ML-r2SCAN with HSE06 band edges gives the C₄₉-TiSi₂/diamond(001) interface (remark: this method failed a lab check) an electron injection barrier of 3.77 eV.
ML-r²SCAN predicts that Ge5 Hf1 Th1 Zr3 (I2₁2₁2₁) (remark: without LO-TO splitting) has a highest phonon wavenumber at q = 0 (without LO–TO splitting) of 243 cm⁻¹.